Learned estimates of DFT results for real and hypothetical materials (not first-principles results).

crystal; space group; case; method; remark; result
L12 NbIr3(111)/cubic SrS(100); -; -; ML-r2SCAN+rVV10 with HSE06 band edges; this method failed a lab check; Schottky barrier height for electrons 0.71 eV
Ti2CSb; P63/mmc; (10-13) surface; ML-r²SCAN; -; electron work function 4.24 eV
TaO2 (tantalum(IV) oxide); #15; (110)-oriented surface; ML-r²SCAN; -; IP 4.16 eV
a-Si36.58La0.75O39.49N23.19; -; -; ML-HSE06; a learned potential made the glass; estimated band gap E_g including band-tail states 4.47 eV
Sr2CrO4Cl; #57; -; ML-r2SCAN+U; without LO-TO splitting; highest-frequency Γ mode without LO–TO splitting 883 cm-1
Sc2Si2O7(111) with a Hf(0001) overlayer; -; -; ML-r2SCAN+rVV10 with HSE06 band edges; -; Schottky barrier height for electrons 1.57 eV
CaCo4C3; #123; -; ML-PBEsol; -; elastic shear modulus 85 GPa
Sr2GdNbO6; P21/c; -; ML-r²SCAN; -; clamped-ion dielectric permittivity ε(∞) 4.32
amorphous silver-arsenic-selenium (6 at.% Ag, 11 at.% As and 83 at.% Se); -; -; ML-r2SCAN+rVV10; a learned potential made the glass; volumetric mass density 4.64 g cm⁻³
amorphous Zr oxynitride with 28% N; -; -; ML-r²SCAN; a learned potential made the glass; estimated band gap E_g including band-tail states 2.63 eV
β-Al1.5In0.25Ga0.25O3–β-Al0.25In0.5Ga1.25O3 heterointerface on β-AlIn0.25Ga0.75O3(−201); -; -; an ML model of a dielectric-dependent hybrid+SOC; this method failed a lab check; E_c(second layer) - E_c(first layer) -1.02 eV
a-Al21.2Sc10.8Si8O52.2N7.8; -; -; ML-r2SCAN+rVV10; a learned potential made the glass; volumetric mass density 3.18 g cm⁻³
Sr8Rh3IrO16; #119; neutral vacant O site, oxygen chemical potential at its upper limit; ML-r²SCAN; -; E_f 2.56 eV
MgTaVO6; #102; (110)-oriented surface, from the bulk band edges; ML-HSE06; -; IP 8.22 eV
Ba3Sr2Au; #123; -; ML-r²SCAN; -; elastic shear modulus 7.7 GPa
Ag4CdSi2S7; #9; Cl dopant on a S site, under the most favorable growth conditions for the defect; ML-r2SCAN with HSE06 band edges; further charges may be stable; E_form (E_F at midgap) 0.82 eV